Estimated by a model fitted to DFT

* dititanium nitride (110) (P42/mnm)/Nb5Te4 (110) (I4/m) stack: ML-estimated r2SCAN+rVV10 W_sep 2.3 J/m²
* sodium (100) (Im-3m)/molybdenum monoboride (001) (I41/amd) stack: ML-estimated r2SCAN+rVV10 W_sep 1.39 J/m²
* sodium (111) (Im-3m)/V6C5 (0001) (P3112) stack: ML-estimated r2SCAN+rVV10 W_sep 1.49 J/m²
* sodium (100) (Im-3m)/cesium lead fluoride (100) (Pm-3m) stack: ML-estimated r2SCAN+rVV10 (remark: this method failed a lab check: work of separation) W_sep 0.46 J/m²
* neodymium monotelluride (100) (Fm-3m)/Ti8C5 (01-12) (R-3m) stack: ML-estimated r2SCAN+rVV10 W_sep 1.56 J/m²
* magnesium (10-11) (P63/mmc)/chromium dioxide (110) (P42/mnm) stack: ML-estimated r2SCAN+rVV10 W_sep 3.39 J/m²
* zinc (0001)/olivine-type beryllium aluminate (100) interface: ML-estimated r2SCAN+rVV10 (remark: this method failed a lab check: a work of adhesion's change between two substrates) W_sep 1.09 J/m²
* P-4m2 AlInAs2(001) [zincblende (100)] on Pnma LaAsTe(001): ML-estimated r2SCAN+rVV10 W_sep 0.84 J/m²
* zirconium (0001)/delafossite-type PdCoO2 (01−12) interface: ML-estimated r2SCAN+rVV10 (remark: this method has passed no lab check, and failed one on pairs that react) W_sep 4.18 J/m²
* YbIn (100) (Pm-3m)/Ge4As2Te7 (0001) (R-3m) stack: ML-estimated r2SCAN+rVV10 (remark: this method failed a lab check: work of separation) W_sep 1.65 J/m²
* Pm-3m RuAl(100) on P42/mnm SnO2(110): ML-estimated r2SCAN+rVV10 (remark: this method failed a lab check: work of separation) W_sep 2.35 J/m²
* P6/mmm NbB2(10-11) on P42/mnm IrO2(100): ML-estimated r2SCAN+rVV10 W_sep 3.88 J/m²